Q: What does ML-r2SCAN+rVV10 give for the face-centered cubic Pt(111)/monoclinic LaNbO4(110) interface, fit 2 (remark: this method failed a lab check)?
A: The ideal work of separation (W_sep) is 1.00 J m⁻².

Task: estimate the ML-r2SCAN+rVV10 with HSE06 band edges result for cubic perovskite RbCaF3(100) contacted by monoclinic Pt3Si(10-1), fit 3 (remark: this method failed a lab check).
Answer: Schottky barrier Φn 3.73 eV

Task: estimate the ML-r²SCAN result for a crystalline LuAl/a-Al2O3 gate stack, interfacial oxygen 2 nm⁻² (remark: a learned potential made the glass; this method failed a lab check).
Answer: EWF 3.32 eV

Task: estimate the ML-r2SCAN+rVV10 result for a GaCsS2(103) slab (space group I4/mcm).
Answer: surface formation energy 0.30 J m⁻²

Task: estimate the ML-HSE06+SOC result for an In0.0625Al0.9375As0.3125P0.6875/AlAsP (P fraction 0.1875) heterostructure grown on GaAs(001) (remark: this method failed a lab check).
Answer: valence band offset (In0.0625Al0.9375As0.3125P0.6875 relative to AlAs0.8125P0.1875) -0.12 eV

Task: estimate the ML-r²SCAN result for amorphous Al52Fe48 oxide (remark: a learned potential made the glass).
Answer: low-frequency dielectric constant 11.5

Q: What does ML-r²SCAN give for an In2SiSe(102) slab (space group I-42d)?
A: The surface formation energy is 0.58 J m⁻².

Q: What does ML-r²SCAN give for the (110) surface of TiZr8 (space group I4/mmm)?
A: The E_vac − EF is 4.09 eV.

Task: estimate the ML-r²SCAN result for a GaGeWAuO6(10-10) slab (space group P63/mmc).
Answer: surface formation energy 0.87 J m⁻²

Q: What does ML-HSE give for C2H6MnO6 (space group Fdd2)?
A: The estimated bandgap is 5.37 eV.

Task: estimate the ML-r2SCAN+rVV10 result for bilayer CoTe (remark: this method failed a lab check).
Answer: work of adhesion (Wad) 0.368 J m⁻²

Task: estimate the ML-r2SCAN+rVV10 result for bilayer InSiSe3 (remark: this method failed a lab check).
Answer: work of adhesion (Wad) 0.251 J m⁻²